Machine-learning estimates, not calculations

{"compound": "Fm-3m Rh(100) on Pnma Na2S5(001)", "method": "ML-predicted r2SCAN+rVV10", "remark": "this method failed a lab check: work of separation", "ideal work of separation (W_sep) [J m⁻²]": 2.83}
{"compound": "TiTc(100) (Pm-3m)/KPrS₂(10-14) (R-3m)", "method": "ML-predicted r2SCAN+rVV10", "remark": "this method failed a lab check: work of separation", "ideal work of separation (W_sep) [J m⁻²]": 1.67}
{"compound": "Pm-3m LaSn3(100) on R-3m BaGeF6(01-12)", "method": "ML-predicted r2SCAN+rVV10", "remark": "this method failed a lab check: work of separation", "ideal work of separation (W_sep) [J m⁻²]": 1.18}
{"compound": "Ca(100) (Fm-3m)/PtGe(011) (Pnma)", "method": "ML-predicted r2SCAN+rVV10", "ideal work of separation (W_sep) [J m⁻²]": 2.34}
{"compound": "NbAu₂(10-11) (P6/mmm)/Zr₂Si(001) (I4/mcm)", "method": "ML-predicted r2SCAN+rVV10", "ideal work of separation (W_sep) [J m⁻²]": 3.72}
{"compound": "P4/nmm ZrSiSe(001) on P63/mmc Ru(0001)", "method": "ML-predicted r2SCAN+rVV10", "ideal work of separation (W_sep) [J m⁻²]": 1.84}
{"compound": "Co(0001) (P6₃/mmc)/TbMg(100) (Pm-3m)", "method": "ML-predicted r2SCAN+rVV10", "ideal work of separation (W_sep) [J m⁻²]": 3.29}
{"compound": "Ti₃AlC(100) (Pm-3m)/SrGa₄(112) (I4/mmm)", "method": "ML-predicted r2SCAN+rVV10", "ideal work of separation (W_sep) [J m⁻²]": 2.16}
{"compound": "TiRu(111) (Pm-3m)/Mg₄Nb₂O₉(0001) (P-3c1)", "method": "ML-predicted r2SCAN+rVV10", "remark": "this method failed a lab check: work of separation", "ideal work of separation (W_sep) [J m⁻²]": 1.66}
{"compound": "MgPd(100) (Pm-3m)/CuAl₂(101) (I4/mcm)", "method": "ML-predicted r2SCAN+rVV10", "ideal work of separation (W_sep) [J m⁻²]": 3.54}
{"compound": "Li(110)/cubic perovskite-type KTaO₃(110) interface", "method": "ML-predicted r2SCAN+rVV10", "remark": "this method failed a lab check: a work of adhesion's change between two substrates", "separation work [J m⁻²]": 1.44}
{"compound": "Rh(111) on MoO2(100) (tugarinovite structure)", "method": "ML-predicted r2SCAN+rVV10", "remark": "this method has passed no lab check, and failed one on pairs that react", "separation work [J m⁻²]": 2.14}
{"compound": "Ia-3 La2O3(110) on P-4m2 AlGaAs2(112) [zincblende (110)]", "method": "ML-predicted r2SCAN+rVV10", "ideal work of separation (W_sep) [J m⁻²]": 1.61}
{"compound": "Hf(10-10) (P6₃/mmc)/TiPtSn(100) (F-43m)", "method": "ML-predicted r2SCAN+rVV10", "remark": "this method failed a lab check: work of separation", "ideal work of separation (W_sep) [J m⁻²]": 3.39}
{"compound": "AlInAs₂(100) (P-4m2) [zincblende (110)]/Mg₃P₂(110) (Ia-3)", "method": "ML-predicted r2SCAN+rVV10", "ideal work of separation (W_sep) [J m⁻²]": 1.82}
{"compound": "TiW(111) (Fd-3m) [bcc (111)]/AuSn₄(001) (Ccce)", "method": "ML-predicted r2SCAN+rVV10", "ideal work of separation (W_sep) [J m⁻²]": 3.24}